Values estimated by a neural network for known or invented materials.

With ML-r2SCAN+rVV10, we obtain for trigonal bismuth sulfide iodide (0001) (P3̄m1) an IP of 6.34 eV.
Calculations on tetragonal Fr1 Rb1 Te1 (103) (P4/nmm) with ML-r2SCAN+rVV10 yield an IP of 3.15 eV.
Calculations on monoclinic lanthanum orthotantalate (010) (P2/c) with ML-r2SCAN+rVV10 yield an IP of 7.30 eV.
With ML-r2SCAN+rVV10, we obtain for monoclinic bismuth oxide fluoride (010) (Pc) an IP of 6.59 eV.
Calculations on the (01-18) surface of Sr4TlP3 (R-3m) with ML-r2SCAN+rVV10 yield an IP of 3.30 eV.
With ML-DFT-r2SCAN, we obtain for the (100) surface of Li5Fe3O8 (Cmc21) an IP of 4.80 eV.
Calculations on the (11-24) surface of CsLiSe (P63/mmc) with ML-r2SCAN+rVV10 yield an IP of 3.69 eV.
With ML-DFT-r2SCAN, we obtain for GdFeO3-type erbium orthoaluminate (121) (remark: 4f levels left out) an IP of 6.73 eV.
Calculations on the (10-11) surface of CdIn2S4 (R3m) with ML-r2SCAN+rVV10 yield an IP of 5.72 eV.
Calculations on orthorhombic O9 Sr4 Ta2 (110) (P2₁2₁2₁) with ML-DFT-r2SCAN yield an IP of 4.70 eV.
Calculations on monoclinic Nb3 O14 Pr3 Sr2 (110) (C2) with ML-DFT-r2SCAN (remark: 4f levels left out) yield an IP of 5.68 eV.
With ML-DFT-r2SCAN, we obtain for rhombohedral Mo1 O12 Sc6 (145̄0) (R3̄) an IP of 6.53 eV.
Calculations on tetragonal Al2 Na1 Nb1 O10 Ti2 (116) (I4̄m2) with ML-DFT-r2SCAN yield an IP of 6.66 eV.
Calculations on the (110) surface of Ba2SnS4 (P21/c) with ML-DFT-r2SCAN yield an IP of 4.66 eV.
With ML-r2SCAN+rVV10, we obtain for cubic Cd1 Se1 Te1 (100) (P2₁3) an IP of 4.99 eV.
With ML-DFT-r2SCAN, we obtain for rhombohedral Ca1 O4 Pr2 (112̄0) (R3̄) (remark: 4f levels left out) an IP of 4.14 eV.
With ML-r2SCAN+U, we obtain for triclinic Co1 O8 S2 Sn1 (12̄0) (P1̄) an IP of 7.24 eV.
Calculations on the (001) surface of Sr15Al3Ga2P15 (Pmm2) with ML-r2SCAN+rVV10 yield an IP of 2.48 eV.
Calculations on tetragonal zinc aluminum sulfide (100) (I4̄) with ML-DFT-r2SCAN yield an IP of 6.60 eV.
Calculations on the (01-12) surface of Ra3Sb2Te6 (R-3c) with ML-DFT-r2SCAN yield an IP of 4.42 eV.
With ML-r2SCAN+D4, we obtain for the (210) surface of TlInMo2O8 (Pnma) an IP of 7.48 eV.
With ML-r2SCAN+D4, we obtain for rhombohedral Bi3 Sc1 Te6 (011̄5) (R3̄m) an IP of 5.16 eV.
With ML-DFT-r2SCAN, we obtain for trigonal Hg1 Te4 Zn3 (011̄2) (P3̄m1) an IP of 5.27 eV.
Calculations on rhombohedral Hf1 Mg1 O9 Si3 (0001) (R3̄) with ML-DFT-r2SCAN yield an IP of 5.92 eV.